Estimates from a network trained on simulations for materials that may not exist (not simulated directly)

| Crystal | Symmetry | Theory | C_abs/V of a small sphere in water (400–700 nm) [μm²/μm³] |
|---|---|---|---|
| Eu3Co2Al4 | C2/m | ML-r2SCAN | 18.8 |
| cubic YRu6 | Pm-3m, No. 221 | ML-r2SCAN | 8.88 |
| monoclinic La2AuPd4Zn3 | C2/m, No. 12 | ML-r2SCAN | 20.9 |
| orthorhombic Sr3Pt2Au2Si4 | Immm, No. 71 | ML-r2SCAN | 27.3 |
| cubic ScTiRhMg | F-43m, No. 216 | ML-r2SCAN | 16.0 |
| orthorhombic Ca2Al7Ni7Rh10 | Pmm2, No. 25 | ML-r2SCAN | 17.1 |
| monoclinic Hf3Pd2Ga4 | C2/m, No. 12 | ML-r2SCAN | 13.7 |
| orthorhombic BaCa3Ag8Au8 | Amm2, No. 38 | ML-r2SCAN | 35.5 |
| LuCuAl | P-62m | ML-r2SCAN | 16.7 |
| GaPd4Au | Cmmm | ML-r2SCAN | 18.1 |
| tetragonal Sc2Mg2CuPd2Ir | P-4m2, No. 115 | ML-r2SCAN | 27.1 |
| tetragonal Ba6La6TiCoNi2Pt4 | I4/mmm, No. 139 | ML-r2SCAN | 22.2 |